Estimates, from a fitted model

compound | ML-estimated hardness [GPa]
K1.2Cs0.8NbAgSe4 is 1.16
CoBiSe is 5.4
AlRhO3 is 20.1
TaGaTe4 is 2.07
AlSiS is 4.13
NiB4 (P2_1/c) is 25.1
Hf3Tl4SnTe9 is 1.05
ordered Zr0.3Ti0.7Ni is 6.1
Ti0.15Ta0.85C is 29.1
Mn22.77Ru0.23Lu6 is 6.1
CaCu3Ce4O12 is 9.4
Cs9BiTe6 is 0.66
TaZrCoC3 is 17.4
Si2P2O is 7.7
AlOs3C is 11.3
Ni2Sb3 is 4.70
Ga5O12Pr3 is 12.5
LuMn3C is 7.8
Al5CoCuFeVNi is 5.7
InGa9N (R-3m) is 2.43
V3N5 is 12.7
YbMg2Cd2 is 1.57
Tm3FeO6 (R-3) is 9.5
ZrRuO is 10.8